Machine-learning estimates, not calculations

α-quartz GeO2, antimony hopping between interstitial positions, 1+ charge state; ML-predicted r²SCAN; migration barrier: 0.89 eV
Nb (Im-3m), B migration by the vacancy mechanism, bcc, on Nb's site, paired with a vacancy of Nb; estimated r²SCAN; migration barrier: 1.11 eV
orthorhombic Si2N2O, vacancy-mediated selenium diffusion on the nitrogen sublattice, neutral charge state; estimated r²SCAN; migration barrier: 4.7 eV
wurtzite BeO, chromium hopping between interstitial positions, neutral charge state; estimated r²SCAN; migration barrier: 1.23 eV
hcp Co, vacancy-mediated calcium diffusion on the cobalt sublattice; estimated r²SCAN; migration barrier: 1.33 eV
garnet Y3Al5O12, vacancy-mediated carbon diffusion on the oxygen sublattice, 2+ charge state; ML-predicted HSE06; migration barrier: 1.86 eV
Si, gold hopping between interstitial positions, 1- charge state; ML-estimated r²SCAN; migration barrier: 0.69 eV
HfO2 (Pca21), Te migration by the interstitial mechanism, polar orthorhombic, charge 0; estimated r²SCAN; migration barrier: 1.06 eV
4H-SiC, vacancy-mediated ruthenium diffusion on the silicon sublattice, 2+ charge state; ML-r²SCAN; migration barrier: 5.44 eV
Ge, vacancy-mediated tantalum diffusion on the germanium sublattice, 1- charge state; ML-estimated HSE06; migration barrier: 1.66 eV
anatase TiO2, iron hopping between interstitial positions, neutral charge state; estimated r²SCAN; migration barrier: 0.84 eV
bixbyite In2O3, silicon hopping between interstitial positions, neutral charge state; ML-estimated HSE06; migration barrier: 1.52 eV
C (Fd-3m), Si migration by the vacancy mechanism, diamond-cubic, on C's site, paired with a vacancy of C, charge 0; surrogate r²SCAN; migration barrier: 7.8 eV
MoS2 (P63/mmc), Br migration by the interstitial mechanism, bulk 2H, charge +3; ML-predicted r²SCAN; migration barrier: 0.99 eV
ZrO2 (P21/c), Fe migration by the interstitial mechanism, monoclinic, charge +2; estimated r²SCAN; migration barrier: 3.09 eV
bixbyite Sc2O3, vacancy-mediated copper diffusion on the scandium sublattice, 4- charge state; ML-r²SCAN; migration barrier: 2.22 eV
ordered ferroelectric HfZrO4, iodine hopping between interstitial positions, 1+ charge state; surrogate r²SCAN; migration barrier: 1.14 eV
bcc Ta, vacancy-mediated phosphorus diffusion on the tantalum sublattice; surrogate r²SCAN; migration barrier: 1.08 eV
GaAs, vacancy-mediated cadmium diffusion on the gallium sublattice, 4- charge state; ML-HSE06; migration barrier: 2.05 eV
ZnTe, palladium hopping between interstitial positions, neutral charge state; ML-estimated HSE06; migration barrier: 0.33 eV
zinc blende ZnS, bismuth hopping between interstitial positions, 1- charge state; ML-r²SCAN; migration barrier: 0.96 eV
zinc blende BN, platinum hopping between interstitial positions, 2+ charge state; ML-estimated HSE06; migration barrier: 2.52 eV
GaP, cobalt hopping between interstitial positions, 1+ charge state; ML-r²SCAN; migration barrier: 0.67 eV
θ-Al2O3, phosphorus hopping between interstitial positions, 3+ charge state; surrogate r²SCAN; migration barrier: 1.84 eV